Predictions of a model fitted to DFT for materials that may not exist

With ML-r2SCAN+rVV10 with HSE06 band edges, we obtain for monolayer PdSe2 on Al(110) (remark: this method failed a lab check) a Schottky barrier to the conduction band of 0.87 eV. With ML-r2SCAN+rVV10 with HSE06 band edges, we obtain for the TiN(100)/WSSe monolayer (S side down) junction (remark: this method failed a lab check) a Schottky barrier to the conduction band of 0.13 eV. With ML-r2SCAN+rVV10 with HSE06 band edges, we obtain for monolayer GeS on Cu(100) (remark: this method failed a lab check) a Schottky barrier to the conduction band of 0.87 eV. With ML-r2SCAN+rVV10 with HSE06 band edges, we obtain for the Ga(010)/MoSSe monolayer (Se side down) junction (remark: this method failed a lab check) a Schottky barrier to the conduction band of 0.92 eV. With ML-r2SCAN+rVV10 with HSE06 band edges, we obtain for the Sb(0001)/GaTe monolayer junction (remark: this method failed a lab check) a Schottky barrier to the conduction band of 0.53 eV. With ML-r2SCAN+rVV10 with HSE06 band edges, we obtain for the AuAl₂(111)/HfSe₂ monolayer junction (remark: this method failed a lab check) a Schottky barrier to the conduction band of 0.21 eV. Calculations on monolayer WSe2 on Au(100) with ML-r2SCAN+rVV10 with HSE06 band edges (remark: this method failed a lab check) yield a Schottky barrier to the conduction band of 0.93 eV. With ML-r2SCAN+rVV10 with HSE06 band edges, we obtain for the Cu(111)/MoSe₂ monolayer junction (remark: this method failed a lab check) a Schottky barrier to the conduction band of 0.60 eV. With ML-r2SCAN+rVV10 with HSE06 band edges, we obtain for the Sb(011̄2)/MoSSe monolayer (S side down) junction (remark: this method failed a lab check) a Schottky barrier to the conduction band of 0.24 eV. With ML-r2SCAN+rVV10 with HSE06 band edges, we obtain for the Au(111)/PbI₂ monolayer junction (remark: this method failed a lab check) a Schottky barrier to the conduction band of 0.28 eV. With ML-r2SCAN+rVV10 with HSE06 band edges, we obtain for the Mg(0001)/WSSe monolayer (Se side down) junction (remark: this method failed a lab check) a Schottky barrier to the conduction band of 0.66 eV. Calculations on monolayer HfSe2 on Zn(0001) with ML-r2SCAN+rVV10 with HSE06 band edges (remark: this method failed a lab check) yield a Schottky barrier to the conduction band of 0.22 eV. Calculations on the PdTe₂/Bi₂Te₃ monolayer junction with ML-r2SCAN+rVV10 with HSE06 band edges (remark: this method failed a lab check) yield a Schottky barrier to the conduction band of -0.37 eV. Calculations on monolayer MoSe2 on Y(0001) with ML-r2SCAN+rVV10 with HSE06 band edges (remark: this method failed a lab check) yield a Schottky barrier to the conduction band of 0.71 eV. Calculations on the Ni(111)/SnSe monolayer junction with ML-r2SCAN+rVV10 with HSE06 band edges (remark: this method failed a lab check) yield a Schottky barrier to the conduction band of 0.59 eV. With ML-r2SCAN+rVV10 with HSE06 band edges, we obtain for the W(110)/GaSe monolayer junction (remark: this method failed a lab check) a Schottky barrier to the conduction band of 1.14 eV.